Approximate values from a learned model for known or invented materials (not calculations).

When Ag2La2TeS3 (C2) is calculated with ML-HSE06, the electronic permittivity is 7.3.
When HfSnCo2O7 (C2) is calculated with ML-r2SCAN, the electronic permittivity is 5.5.
When SnI2 (C2/m) is calculated with ML-r²SCAN+U+rVV10 and HSE06, the electronic permittivity is 6.9.
When Li5Fe2C4O14 (P-1) is calculated with ML-HSE06, the electronic permittivity is 3.2.
When Mg2TeZrO6 (Immm) is calculated with ML-HSE06, the electronic permittivity is 4.1.
When BaCa2B12O21 (P3) is calculated with ML-HSE06, the electronic permittivity is 2.6.
When BaGa3AlThN6 (P1) is calculated with ML-PBEsol, the electronic permittivity is 6.6.
We ran ML-HSE06, on the structure from r²SCAN+U on Li3RhV4O12 (C2) and found that its electronic permittivity is 4.7.
When Sr2CrO4 (Pnma) is calculated with ML-HSE06, the electronic permittivity is 3.5.
We ran ML-r²SCAN and r²SCAN+rVV10 on SbPS3 (P1) and found that its electronic permittivity is 6.9.
When Yb2ScTaO6 (P-1) is calculated with ML-r2SCAN, the electronic permittivity by r2SCAN is 9.
When Be3V2O8 (P21/c) is calculated with ML-HSE06, the electronic permittivity is 3.5.
We ran ML-HSE06 on ZnSi3O7 (Cc) and found that its electronic permittivity is 2.3.
We ran ML-HSEsol on Cs2Te3 (Cmc21) and found that its electronic permittivity is 6.6.
When KRbTeO3·3H2O (P31c) is calculated with ML-r2SCAN, the electronic permittivity is 2.6.
We ran ML-r2SCAN on KLiAgPS4 (I-4) and found that its electronic permittivity is 4.5.
When MnTi23O48 (Cm) is calculated with ML-r²SCAN+U and HSE06, the electronic permittivity is 5.1.
We ran ML-HSE06 on Ba3SrBi4Te3S16 (Cm) and found that its electronic permittivity is 7.9.
When Ca3NiTiO6 (R-3c) is calculated with ML-HSE06, on the structure from r²SCAN+U, the electronic permittivity is 4.1.
We ran ML-r2SCAN on Li2ZnTiTe4 (I-4) and found that its electronic permittivity by r2SCAN is 7.0.
We ran ML-r2SCAN on Y4AlGa3SO11 (P-1) and found that its electronic permittivity by r2SCAN is 4.1.
We ran ML-HSE06 on Bi2(SO4)(PbO3)2 (C2/c) and found that its electronic permittivity is 4.7.
When RbNaAl2Se2O2 (P-1) is calculated with ML-r2SCAN, the electronic permittivity by r2SCAN is 3.2.
We ran ML-HSE06 on Ba5SnTe6 (C2/m) and found that its electronic permittivity is 6.4.